# Machine-learning estimates for materials that may not exist (not first-principles results)

We ran ML-r2SCAN meta-GGA on olivine-type Ca2GeS4 and found that its m_e* is 1.11 m_e.

We ran ML-r2SCAN meta-GGA on MgZn2Cd6TeS8 in No. 2 and found that its m_e* is 0.190 m_e.

When CsAgAs2O6 in No. 36 is calculated with ML-r2SCAN meta-GGA, the m_e* is 0.50 m_e.

When Ba2CrSnO6 in No. 139 is calculated with ML-r2SCAN+U, the m_e* is 3.5 m_e.

We ran ML-r2SCAN meta-GGA on ZnSiAsP in No. 9 and found that its m_e* is 0.37 m_e.

We ran ML-r2SCAN+rVV10 on K2Rb4La3Gd3Se12 in No. 14 and found that its m_e* is 1.47 m_e.

We ran ML-r2SCAN+U on Ra3CoScO6 in No. 167 and found that its m_e* is 6.9 m_e.

When Mn5Bi5Te4Se6Br5 in No. 2 is calculated with ML-r2SCAN+rVV10, the m_e* is 0.45 m_e.

We ran ML-r2SCAN+rVV10 on C17H15Sc3Pt2 in No. 2 and found that its m_e* is 1.78 m_e.

When Li4SrP2 in R-3m is calculated with ML-r2SCAN meta-GGA, the m_e* is 0.46 m_e.

We ran ML-r2SCAN+rVV10 on Cs2UCl5F in Cm and found that its m_e* is 20.9 m_e.

We ran ML-r2SCAN meta-GGA on CsRbLi6Se4 in C2 and found that its m_e* is 0.36 m_e.

When ScCd3P3 in P63/mmc is calculated with ML-r2SCAN meta-GGA, the m_e* is 0.80 m_e.

When AuS6Cl2 in P-1 is calculated with ML-r2SCAN+rVV10, the m_e* is 4.0 m_e.

When C9H10N4O2Se in P-1 is calculated with ML-r2SCAN+rVV10, the m_e* is 5.6 m_e.

We ran ML-r2SCAN meta-GGA on K6FeSb5S12 in C2 and found that its m_e* is 16.0 m_e.

When Fr5KH6 in No. 12 is calculated with ML-r2SCAN+rVV10, the m_e* is 0.42 m_e.

We ran ML-r2SCAN meta-GGA on CsTl(WO4)2 in No. 147 and found that its m_e* is 3.2 m_e.

When Na4ReO5 in No. 2 is calculated with ML-r2SCAN meta-GGA, the m_e* is 9.2 m_e.

We ran ML-HSE06 with spin-orbit coupling where it matters, over all directions on SrCaBN2F in R3m and found that its m_e* is 0.47 m_e.

When NaBaBi(BO3)2 in R-3 is calculated with ML-r2SCAN meta-GGA, the m_e* is 1.31 m_e.

When Li2[B(OH)4]Cl in No. 129 is calculated with ML-r2SCAN meta-GGA, the m_e* is 0.57 m_e.

We ran ML-r2SCAN+rVV10 on Li6BiC2SeS3 in No. 12 and found that its m_e* is 0.50 m_e.

When CsLi3Lu2F10 in C2/c is calculated with ML-r2SCAN meta-GGA, the m_e* is 0.60 m_e.